Approximate values from a learned model (not first-principles results).

## HZO (P-1, #2)
ML-HSE06 hybrid DFT results
ε_inf: 4.40

## Hg0.25Mg0.75S0.75Se0.25/In0.375Al0.625As on Si0.875Sn0.125(110)
ML-HSE06 with spin–orbit coupling results
remark: this method failed a lab check
conduction band offset (In0.375Al0.625As relative to Hg0.25Mg0.75S0.75Se0.25): 0.44 eV